crystal  symmetry  method  hole effective mass m_h* [m_0]
ZnAl2VO6  C2/c  ML-r²SCAN+U  10.3